Estimated by a model fitted to DFT

BN (space group P63/mmc), migration of interstitial Pd, hexagonal, charge +2
functional: estimated r2SCAN
rate-limiting migration barrier: 0.55 eV

diamond cubic Si (space group Fd-3m), Sb on Si's site next to interstitial Cu
functional: surrogate HSE06
binding energy (Fermi level at the conduction band's bottom): 0.25 eV

rutile GeO2 (space group P42/mnm), K on Ge's site next to Sb on Ge's site
functional: ML-predicted HSE06
fixed-charge binding energy for K_Ge(0) + Sb_Ge(+1) → K_Ge–Sb_Ge(+1): 0.34 eV

tetragonal SrTiO3, P substituting for Sr immediately neighbouring the Hf-on-Sr substitution
functional: ML-predicted HSE06
complex binding energy, Hf_Sr(+2) + P_Sr(+3) → Hf_Sr–P_Sr(+5): 0.28 eV

orthorhombic Si2N2O, C-on-O substitution as a nearest neighbour of the P-on-N substitution
functional: ML-estimated HSE06
remark: shallow levels aren't counted
transition level for +1/0 relative to the VBM: 1.78 eV

α-Al2O3, vacancy of O next to interstitial Li
functional: ML-HSE06
binding energy for v_O(0) + Li_i(+1) → v_O–Li_i(+1): 1.02 eV

beta-Ga2O3 (space group C2/m), interstitial H next to interstitial N
functional: ML-estimated HSE06
remark: shallow levels aren't counted
ε(+3/+2) above the valence band maximum: 0.88 eV

InGaZnO4 (space group P2/m), vacancy left by a missing Ga atom and substitutional Mn on the Zn site on neighbouring sites, an ordered alloy
functional: ML-HSE06
binding energy of the -3 complex: 0.04 eV

HfSiO4 (space group I41/amd), As at a site normally held by O as a nearest neighbour of one Na atom in an interstitial position
functional: ML-HSE06
complex binding energy for total charge +3: -0.14 eV

2H-MoS2 (space group P63/mmc), selenium at a sulfur site paired with silicon at a sulfur site
functional: ML-predicted HSE06
pair binding energy at total charge -2: -0.05 eV

zinc-blende GaAs, interstitial As next to interstitial Na
functional: ML-estimated HSE06
remark: shallow levels aren't counted
ε(+2/+1) − E_V: 0.41 eV

alpha-BeO, complex of Fe on the Be site and substitutional Li on the Be sublattice
functional: ML-HSE06
binding energy for Fe_Be(-2) + Li_Be(-1) → Fe_Be–Li_Be(-3): -0.98 eV

ZrO2, interstitial Ag atom carrying total charge +1, tetragonal
functional: estimated r2SCAN
hopping barrier for long-range diffusion: 1.7 eV

CdTe (space group F-43m), vanadium migration by the interstitial mechanism, zinc-blende, charge +2
functional: ML-r2SCAN meta-GGA
migration barrier: 0.95 eV

wurtzite GaN (space group P63mc), Mo_Ga-Sc_Ga complex
functional: estimated HSE06
binding energy of the pair in charge state +1: 0.14 eV

3C-SiC, +4 state of vacancy-assisted Sn on Si sites (with V_Si)
functional: ML-estimated HSE06
kinetic barrier to long-range diffusion: 6.61 eV

GaP, As_Ga with a neighbouring V_Ga in the -1 charge state, zinc-blende
functional: surrogate HSE06
rate-limiting migration barrier: 2.62 eV

NiSi2, Ga on Si moving with a neighbouring V_Si, fluorite-type
functional: ML-estimated r2SCAN
diffusion barrier: 1.76 eV

alpha-quartz SiO2, complex of a Sn atom occupying a Si site and a vacant Si site
functional: ML-HSE06
binding energy of the +1 complex: 2.55 eV

YF3 (space group Pnma), tellurium migration by the interstitial mechanism, orthorhombic, charge +2
functional: ML-estimated r2SCAN
rate-limiting migration barrier: 1.3 eV

c-BAs, Mg on B's site next to O on As's site
functional: ML-HSE06
binding energy for Mg_B(-1) + O_As(+1) → Mg_B–O_As(0): 2.4 eV

monoclinic HfO2, substitutional Nb on the Hf site next to Re on the Hf sublattice
functional: ML-estimated HSE06
binding energy associated with Nb_Hf(-1) + Re_Hf(0) → Nb_Hf–Re_Hf(-1): 0.16 eV

bixbyite In2O3 (space group Ia-3), interstitial C next to interstitial H
functional: surrogate HSE06
remark: shallow levels aren't counted
energy of the +3/+1 transition above the valence band top: 1.82 eV

β-Si3N4, interstitially diffusing Sc in charge state +3
functional: surrogate r2SCAN
long-range migration barrier: 0.32 eV

CaF2, vacancy-assisted Sr on Ca sites (with V_Ca), q = -2, fluorite-type
functional: estimated r2SCAN
diffusion barrier: 2.56 eV

InGaAs2 (space group P-4m2), +4 state of interstitial Hf, ordered zinc-blende
functional: ML-predicted HSE06
migration barrier: 1.75 eV

zinc-blende InP (space group F-43m), complex of an interstitial Li atom and a single Cd atom replacing In at nearest-neighbour separation
functional: ML-predicted HSE06
fixed-charge binding energy (q = 0): 0.43 eV

cassiterite (SnO2), nearest-neighbor pair of an extra, interstitial Be atom and substitutional Y on the Sn sublattice
functional: ML-HSE06
binding energy (positive if they attract) (between neutral defects): 3.43 eV

diamond (C), O on the C site next to interstitial K
functional: ML-predicted HSE06
charge-conserving binding energy for O_C(+1) + K_i(+1) → O_C–K_i(+2): 0.15 eV

wurtzite AlN, substitutional As on the N sublattice next to Y on the Al site
functional: estimated HSE06
reaction energy gain for As_N(+3) + Y_Al(+1) → As_N–Y_Al(+4): 0.96 eV

rutile TiO2 (space group P42/mnm), Sc at a site normally held by Ti directly beside interstitial Co
functional: surrogate HSE06
remark: shallow levels aren't counted
transition level above valence band (+2/+1): 1.02 eV

litharge-type SnO, Y on the Sn site beside substitutional Sc on the Sn sublattice
functional: ML-estimated HSE06
complex binding energy, Sc_Sn(-1) + Y_Sn(+1) → Sc_Sn–Y_Sn(0): 0.32 eV